Note: every value here is a machine-learned estimate of the named method's result; none was calculated or measured. Some random noise has been added.

If you need the Eb (isolated defects minus complex) for neutral defects for the Sc_i–Co_i center in Si-I, ML-HSE06 gives 1.1 eV.
The ML-HSE06 data give the cumulative binding energy for the C3BiV complex in Ge (remark: all defects neutral) as 2.4 eV.
Using ML-HSE06, we find that the binding energy (positive if they attract) (between neutral defects) for the Ni_{i}-W_{i} complex in zinc-blende Si0.5Ge0.5 (#216, chemically ordered alloy) is about 1.1 eV.
Using ML-HSE06, we find that the pair binding energy (neutral pair from neutral constituents, energy cost of separating the pair) for the Sc_i-Pt_i complex in zinc-blende SiGe (atomically ordered alloy) is 1.3 eV.
Entry for the defect in diamond cubic Si (Fd-3m) made by adding the Co_i defect to a vacancy whose nearest neighbours include one Ge: ML-HSE06 interstitial binding energy (relative to the existing neutral cluster and a distant neutral interstitial, positive if bound) = 3.9 eV.
With the ML-HSE06 functional, the total neutral-cluster binding energy for a vacant site bordered by two B and two Zn in substitutional positions in germanium (Ge) works out to 1.8 eV.
What does ML-HSE06 give for the E_b for neutral defects (positive means attraction) of an oxygen atom occupying a silicon lattice site next to a silver atom occupying a silicon lattice site in zinc blende SiGe (an ordered alloy)? 1.0 eV.
With exchange and correlation described by ML-HSE06, the binding energy (positive if they attract) (between neutral defects) for the complex formed by a sodium interstitial and a substitutional gold atom in Ge is 0.75 eV.
Turning to a complex of one vacancy and three In on adjoining lattice sites in diamond cubic Si (Fd-3m), the ML-HSE06 total binding energy (energy released on assembling the neutral cluster from isolated neutral defects) amounts to 5.2 eV.
The value we adopt for the ML-HSE06 association energy for neutral pair from neutral constituents (isolated defects minus complex) of a Mn interstitial defect paired with a Na interstitial defect in α-Ge is 1.24 eV.
